an ML model of a dielectric-dependent hybrid + SOC predicts that the Ba₀.₅Sr₀.₅ZrO₃–LaAl₀.₂₅Lu₀.₇₅O₃ heterointerface grown on Ba₀.₅Sr₀.₅ZrO₃(001) (remark: this method failed a lab check) has a conduction-band edge of LaAl₀.₂₅Lu₀.₇₅O₃ above that of Ba₀.₅Sr₀.₅ZrO₃ of 1.64 eV.

ML-DFT (r2SCAN) gives Np₂B₃C₂ in P2₁/m an elastic shear modulus of 105 GPa.